Throughout this document, values are a machine-learned model's estimates of what the named functional would produce, not calculations or measurements. Some random noise has been added.

In this work, the defect binding energy (pair and separate parts all uncharged, positive means bound) for the Pt_i defect and an interstitial vanadium atom on neighbouring sites in SiGe, ordered as zinc blende (the real alloy is random) at the ML-HSE06 level is 0.95 eV.
Estimated complex binding energy (sum of the two neutral formation energies minus that of the neutral pair) for the nearest-neighbour pair of Co occupying one Si site and S substituting for Si in SiGe, ordered as zinc blende (the real alloy is random) (ML-HSE06): 1.5 eV.
As for a complex of Se on the Si sublattice and the Sc-on-Ge substitution at nearest-neighbour separation in SiGe (remark: all defects neutral), the defect-defect binding energy with ML-HSE06 comes out at 2.76 eV.
Within the ML-HSE06 approximation, the neutral-state binding energy for interstitial Al paired with an extra Co atom between lattice sites at nearest-neighbour distance in SiGe (F-43m) takes the value about 1.2 eV.
We consider an interstitial Au atom as a nearest neighbour of the Li_i defect in SiGe (F-43m), for which the ML-HSE06 association energy (energy released on pairing, with all species neutral) is 0.6 eV.
This section concerns a monovacancy with two B substituted in its first shell in Si (Fd-3m) (remark: all defects neutral), whose total binding energy in ML-HSE06 is 1.44 eV.
The value we adopt for the ML-HSE06 stepwise interstitial binding energy of the H_i defect attached to the vacancy-dopant cluster B3V in Si (Fd-3m) (remark: all defects neutral) is 2.9 eV.
